Estimated by a model fitted to DFT

estimated HSE06 gives the Ga_Mg-Be_i complex in rock-salt MgO a binding energy (positive if they attract) (Fermi level at mid-gap) of -0.74 eV. estimated HSE06 gives one C atom in an interstitial position in the first coordination shell of one N atom in place of a host O atom in quartz (SiO2) (space group P3221) a reaction energy gain for N_O(0) + C_i(0) → N_O–C_i(0) of 3.19 eV. ML-HSE06 predicts that substitutional K on the Al site and P on the Al sublattice side by side in wurtzite AlN has an energy released by the reaction K_Al(0) + P_Al(+2) → K_Al–P_Al(+2) of 1.1 eV. ML-estimated HSE06 gives In substituting for Si directly beside the Zn_Si substitutional defect in zinc-blende SiGe (space group F-43m) (an ordered alloy) a pair binding energy at total charge -1 of 0.09 eV. ML-estimated HSE06 gives a nearest-neighbor pair of an extra, interstitial Ni atom and Mo substituting for Zr in monoclinic ZrO2 an energy released by the reaction Mo_Zr(0) + Ni_i(0) → Mo_Zr–Ni_i(0) of 0.41 eV. ML-predicted HSE06 gives an interstitial Li atom immediately neighbouring one Fe atom in place of a host Be atom in wurtzite BeO a binding energy (positive if they attract) (between neutral defects) of 2.45 eV. surrogate r2SCAN gives S_C with a neighbouring V_C in charge state 0 in SiC (space group F-43m) (3C) a migration barrier of 4.13 eV. ML-estimated HSE06 predicts that the H_i defect and Be occupying one Al site side by side in θ-Al2O3 has a complex binding energy for total charge -2 of -0.54 eV. estimated HSE06 gives Al on the Hf site next to a P_O substitution in monoclinic HfO2 (space group P21/c) (remark: shallow levels aren't counted) a transition level above valence band (+6/+4) of 1.21 eV. estimated HSE06 predicts that the Si_Sn substitutional defect and a vacancy on the Sn sublattice on neighbouring sites in cassiterite (SnO2) has a binding energy (positive if they attract) (between neutral defects) of 1.09 eV. ML-estimated HSE06 gives Fe_i(+2) in Hf0.5Zr0.5O2 in hafnia's polar orthorhombic form, with Hf and Zr in alternate (001) planes a migration barrier of 2.46 eV. ML-predicted HSE06 gives a complex of Al replacing a Ge atom and a Zn_Ge substitution in germanium a binding energy (positive if they attract) (Al_Ge(-1) + Zn_Ge(-2) → Al_Ge–Zn_Ge(-3)) of -0.93 eV.